tetragonal YAsO$_4$(001) surface in I4$_1$/a, from the bulk band edges by ML-r²SCAN -> valence band maximum below the vacuum level 7.87 eV
monoclinic Al$_2$Sr$_3$O$_6$(010) surface in C2/c, from the bulk band edges by ML-HSE -> valence band maximum below the vacuum level 4.49 eV
cubic CeKFr$_2$F$_6$(110) surface in Fm-3m, from the bulk band edges by ML-r²SCAN -> valence band maximum below the vacuum level 3.00 eV
Na2Si2O5 in Pna21, (010) surface, from the bulk band edges by ML-r²SCAN -> valence band maximum below the vacuum level 6.20 eV